Machine-learning estimates, not calculations

- CoGe(110) (C2/m)/Au(100) (Fm-3m): ML-r²SCAN+rVV10 work of separation (WoS) 2.56 J/m²
- Cr3C(011) (Pnma)/GeTe(100) (Fm-3m): ML-r²SCAN+rVV10 (remark: this method failed a lab check: work of separation) work of separation (WoS) 3.03 J/m²
- Pd(111) (Fm-3m)/Ag2BaSnS4(010) (I222): ML-r²SCAN+rVV10 (remark: this method failed a lab check: work of separation) work of separation (WoS) 1.71 J/m²
- Co2FeSi(100) (Fm-3m)/Li(100) (Im-3m): ML-r²SCAN+rVV10 work of separation (WoS) 2.47 J/m²
- Cr2AlC(0001) (P63/mmc)/HfW2(100) (Fd-3m): ML-r²SCAN+rVV10 work of separation (WoS) 5.06 J/m²
- Fm-3m ScS(100) on Pm-3m FeRh(100): ML-r²SCAN+rVV10 work of separation (WoS) 1.96 J/m²
- Al-terminated AlB2(0001) (aluminium diboride structure) with a TiN(001) overlayer: ML-r²SCAN+rVV10 (remark: this method has passed no lab check, and failed one on pairs that react) interfacial cleavage energy 1.6 J/m²
- CuAl2(101) (I4/mcm)/InBi(001) (P4/nmm): ML-r²SCAN+rVV10 work of separation (WoS) 0.85 J/m²
- InI(001) (Cmcm)/KLaO2(0001) (R-3m): ML-r²SCAN+rVV10 work of separation (WoS) 0.28 J/m²
- Ir(111) (Fm-3m)/Ir2P(100) (Fm-3m): ML-r²SCAN+rVV10 work of separation (WoS) 5.26 J/m²
- B-terminated HfB2(0001) (aluminium diboride structure) with a Pt(001) overlayer: ML-r²SCAN+rVV10 (remark: this method has passed no lab check, and failed one on pairs that react) interfacial cleavage energy 4.96 J/m²
- C2/c Cu6Sn5(100) on P-4m2 AlGaAs2(100) [zincblende (110)]: ML-r²SCAN+rVV10 (remark: this method failed a lab check: work of separation) work of separation (WoS) 1.18 J/m²
- ZnCr2O4(100) (Fd-3m)/Al2O3(100) (C2/m): ML-r²SCAN+rVV10 work of separation (WoS) 1.22 J/m²
- I41/amd BaCu2O2(101) on P63/mmc BN(0001): ML-r²SCAN+rVV10 work of separation (WoS) 0.33 J/m²
- ZnGeAs2(100) (I-42d)/BaMoO4(001) (I41/a): ML-r²SCAN+rVV10 work of separation (WoS) 0.68 J/m²
- Fm-3m Co2MnSi(211) on Pm-3m SrTiO3(100): ML-r²SCAN+rVV10 (remark: this method failed a lab check: work of separation) work of separation (WoS) 1.69 J/m²
- MoC(10-10) (P-6m2)/Er(0001) (P63/mmc): ML-r²SCAN+rVV10 work of separation (WoS) 4.65 J/m²
- NdTe(100) (Fm-3m)/Bi12GeO20(100) (I23): ML-r²SCAN+rVV10 (remark: this method failed a lab check: work of separation) work of separation (WoS) 1.52 J/m²
- MoSi2(110) (I4/mmm)/Rb2S(111) (Fm-3m): ML-r²SCAN+rVV10 (remark: this method failed a lab check: work of separation) work of separation (WoS) 0.38 J/m²
- Mo2B(101) (CuAl2 structure) with a W(110) overlayer: ML-r²SCAN+rVV10 (remark: this method has passed no lab check, and failed one on pairs that react) interfacial cleavage energy 5.31 J/m²
- Ni2B(101) (I4/mcm)/MoSe2(0001) (P63/mmc): ML-r²SCAN+rVV10 (remark: this method failed a lab check: work of separation) work of separation (WoS) 1.07 J/m²
- Nb2B3(010) (Cmcm)/AlO2H(100) (Pnma): ML-r²SCAN+rVV10 (remark: this method failed a lab check: work of separation) work of separation (WoS) 0.64 J/m²
- Pm-3m Sr3BiN(110) on P-3m1 TiS2(0001): ML-r²SCAN+rVV10 work of separation (WoS) 1.16 J/m²
- Hf5Ge3(0001) (P63/mcm)/HfTe5(010) (Cmcm): ML-r²SCAN+rVV10 work of separation (WoS) 1.74 J/m²
- Hf2S(0001) (P63/mmc)/TbHg(100) (Pm-3m): ML-r²SCAN+rVV10 work of separation (WoS) 3.23 J/m²
- Sr2Nb5O9(001) (P4/mmm)/YSb(100) (Fm-3m): ML-r²SCAN+rVV10 work of separation (WoS) 0.88 J/m²
- Cu3Sn(001) (Pmmn)/Bi2TeO6(110) (Cmce): ML-r²SCAN+rVV10 (remark: this method failed a lab check: work of separation) work of separation (WoS) 1.46 J/m²
- V6Si5(011) (Ibam)/PtGe2(101) (Pnnm): ML-r²SCAN+rVV10 work of separation (WoS) 2.54 J/m²
- Y2C(0001) (R-3m)/InSiTe3(0001) (P-31m): ML-r²SCAN+rVV10 (remark: this method failed a lab check: work of separation) work of separation (WoS) 1.91 J/m²
- Sb(0001) (R-3m)/Co2Si(101) (Pnma): ML-r²SCAN+rVV10 work of separation (WoS) 1.98 J/m²
- Ag(100) (Fm-3m)/Nb5Se4(110) (I4/m): ML-r²SCAN+rVV10 work of separation (WoS) 1.27 J/m²
- YbSi2(10-11) (P6/mmm)/CoGe(100) (C2/m): ML-r²SCAN+rVV10 work of separation (WoS) 2.47 J/m²